Approximate values from a learned model for known or invented materials:

Task: estimate the ML-r2SCAN+rVV10 result for SrNi2Sn2 [C2/m].
Answer: compression modulus 68 GPa

Task: estimate the ML-HSE06 + spin-orbit coupling result for InGaAs (50% In)/In0.5625Ga0.4375As0.8125P0.1875 (substrate: GaP0.8125Sb0.1875(001)) (remark: this method failed a lab check).
Answer: VBM of the first layer relative to the second layer 0.08 eV

Q: What does ML-r2SCAN with HSE06 band edges give for the point defect As(Si) in Cu2HgSiSe4 [Pmn21] (remark: further charges may be stable)?
A: The charge-state transition level (0/-1) referenced to the VBM is 0.97 eV.

Q: What does ML-r2SCAN give for Y4Co4In [I4/mmm]?
A: The predicted Eg is 0.00 eV.

Q: What does an ML model of a dielectric-dependent hybrid + spin-orbit coupling give for Sr0.5Pb0.5ZrO3/YSc0.5In0.5O3 (substrate: BaTiO3(001)) (remark: this method failed a lab check)?
A: The VBM of the first layer relative to the second layer is 0.90 eV.

Task: estimate the ML-r2SCAN result for CsFeCr2O8 [C2/m] (calculated at 300 K).
Answer: isotopically pure lattice thermal conductivity 1.23 W/m-K

Q: What does ML-r2SCAN+rVV10 give for Ca2ZrTe4MoS3 [P1] (calculated at 300 K)?
A: The isotopically pure lattice thermal conductivity is 1.53 W/m-K.

Q: What does ML-HSE06 give for Sr2ScAg5S6 [C2/m]?
A: The high-frequency dielectric constant is 6.30.

Task: estimate the ML-r2SCAN result for Mg4Fe3Sb5 [Amm2].
Answer: compression modulus 55 GPa

Task: estimate the ML-r2SCAN on a learned potential's paths result for U interstitial migration in U3Tl3CoHg24 [P-1] (path: the easiest).
Answer: activation barrier for hopping 0.88 eV

Q: What does an ML model of a learned potential give for Si16Sb27Te42Se15 glass?
A: The ρ is 4.89 g/cm3.

Task: estimate the ML model of a dielectric-dependent hybrid + spin-orbit coupling result for β-(Al0.125Ga0.875)2O3/β-Al1.25In0.25Ga0.5O3 (substrate: β-In0.25Ga1.75O3(010)) (remark: this method failed a lab check).
Answer: CBM of the second layer relative to the first layer 0.52 eV